Estimated by a model fitted to DFT

We ran ML-DFT-r2SCAN on vacancy-mediated Cr diffusion on the Rh sublattice in fcc Rh and found that its migration barrier is 1.67 eV.
We ran ML-predicted DFT-r2SCAN on vacancy-mediated Nb diffusion on the Si sublattice in C54 TiSi2 and found that its migration barrier is 1.59 eV.
We ran surrogate DFT-r2SCAN on diffusion of interstitial N in corundum Al2O3 (1+ charge state) and found that its migration barrier is 2.1 eV.
We ran ML-predicted DFT-HSE06 on diffusion of interstitial Bi in bixbyite In2O3 (5+ charge state) and found that its migration barrier is 1.87 eV.
We ran ML-estimated DFT-HSE06 on diffusion of interstitial Pd in α-quartz GeO2 (3+ charge state) and found that its migration barrier is 0.76 eV.
When diffusion of interstitial Pd in rutile SnO2 (4+ charge state) is calculated with ML-estimated DFT-r2SCAN, the migration barrier is 1.65 eV.
When diffusion of interstitial Nb in wurtzite ZnO (5+ charge state) is calculated with surrogate DFT-HSE06, the migration barrier is 1.71 eV.
We ran ML-estimated DFT-r2SCAN on vacancy-mediated Ba diffusion on the Y sublattice in rhombohedral YOF (4- charge state) and found that its migration barrier is 3.04 eV.